Surrogate-model predictions

compound; theory; remark; ideal work of separation [J m-2]
tetragonal FePt(001)/tetragonal MoO2(101) interface; ML-r²SCAN+rVV10; -; 2.7
orthorhombic Nb5B6(010)/orthorhombic Cu3Sn(100) interface; ML-r²SCAN+rVV10; -; 3.4
rutile-type IrO2(100)/tetragonal BaTiO3(110) interface; ML-r²SCAN+rVV10; this method failed a lab check: work of separation; 2.2
Mo(110) on top of TiC(110); ML-r²SCAN+rVV10; this method has passed no lab check, and failed one on pairs that react; 5.2